Source of all values: a machine-learned model estimating the named method's output, not calculations or measurements. Some random noise has been added.

Evaluating the relaxed separation work for the Ba(110)/bixbyite-type Sc2O3(110) interface after the addition of 1.3e15 atoms/cm² of F (remark: this method failed a lab check: a work of adhesion's change between two substrates) with surrogate r2SCAN+rVV10 gives 1.32 J/m².
We consider a defect pair in germanium with an extra Ru atom between lattice sites next to a single Ag atom replacing Ge, for which the surrogate HSE06 defect-pair binding energy (all species neutral, positive for attraction) is about 1.62 eV.
Going by surrogate r2SCAN+rVV10, the relaxed film-substrate work of separation for the Cr(110)/VC(110) (rock salt structure) stack with Ti impurities at 2.8e14 cm⁻² between the layers (remark: this method has passed no lab check, and failed one on pairs that react) should be 3.39 J/m².
If surrogate HSE06 is used for substitutional Al on the Zn site paired with As at a site normally held by Se at nearest-neighbour distance in ZnSe (F-43m), the resulting defect binding energy (pair and separate parts all uncharged, positive means bound) is about 2.7 eV.
Within the surrogate r2SCAN approximation, the energy of segregation (dopant at the optimal interface site minus dopant in the semiconductor) for substitutional N on the Si site at an interface site in the amorphous Ti0.6Zn0.4O1.6/SiGe(001) stack (remark: an idealized interface; a learned potential made the glass) takes the value -2.0 eV.
If surrogate r2SCAN is used for Ti-ended 211 MAX-type Ti2AlN(0001) coated with Nb(110), with S impurities at 5.2e14 cm⁻² at the boundary (remark: not checked against measurements), the resulting film-substrate work of separation (including relaxation, with the impurity remaining on the surface where it is more stable) is 2.5 J/m².
Here the defect binding energy (pair and separate parts all uncharged, positive means bound) for the nearest-neighbour configuration of Hf substituting for W and one Sc atom in an interstitial position in bulk 2H-WSe2 is given by surrogate HSE06 as 1.5 eV.
For the nearest-neighbour configuration of an extra Ti atom between lattice sites and C occupying one Si site in silicon, we find the surrogate HSE06 complex binding energy (sum of the two neutral formation energies minus that of the neutral pair) to be 0.40 eV.
Checked the surrogate HSE06 pairing energy (isolated neutral defects minus neutral pair, positive if bound) for the Zr_Ge substitutional defect next to Ru at a site normally held by Si in SiGe and got 1.3 eV.
For reference, the surrogate HSE06 total binding energy for a dopant-vacancy complex of composition PBe2V in Ge (remark: all defects neutral) is about 2.6 eV.
Applied to the dopant-decorated vacancy Se3V in silicon after capturing an interstitial Pt atom, surrogate HSE06 gives the sequential binding energy (energy with which the preformed neutral cluster holds one further neutral interstitial) as about 2.3 eV.
System: one Al atom in an interstitial position next to the Ta interstitial in θ-Al2O3 (remark: all defects neutral); functional: surrogate HSE06; pair binding energy: -0.5 eV.
Q: What is the surrogate r2SCAN bulk-to-interface segregation energy for In occupying one Si site at the plane of contact between AuCu3 and Si(001) (remark: an idealized interface)? A: -1.06 eV.
Property: work of separation (relaxed separated slabs minus the joined interface, per unit area, with the impurity on its preferred side); system: Mg(0001) bonded to Ti-ended 211 MAX-type Ti2GaC(0001) with 3/4 ML of N in between (remark: this method has passed no lab check, and failed one on pairs that react); surrogate r2SCAN+rVV10 value: 3.4 J/m2.
The surrogate HSE06 result for the neutral binding energy (referenced to the two isolated neutral defects, positive if pairing is favoured) of interstitial Cl and an extra Na atom between lattice sites side by side in wurtzite AlN is about 4.29 eV.
If surrogate HSE06 is used for a vacancy decorated with one As and two Se on adjacent substitutional sites in silicon (remark: all defects neutral), the resulting overall binding energy is 7.27 eV.
The surrogate HSE06 prediction for the pair stabilization energy (energy saved by combining two neutral defects into a neutral complex) of S at a site normally held by Te immediately neighbouring an extra Ta atom between lattice sites in zinc-blende CdTe is 0.9 eV.
The surrogate r2SCAN functional places the segregation energy (minimum dopant energy over interface sites minus its energy within the semiconductor) for the Li interstitial sitting between the Hf2Au film and the Si(110) surface (remark: an idealized interface) at -1.1 eV.
